Estimated by a model fitted to DFT

[ML-predicted HSE] monoclinic HfO2 (P21/c), Te on O's site next to Ti on Hf's site (remark: shallow levels aren't counted): charge-state transition level (2+/0) referenced to the VBM = 2.06 eV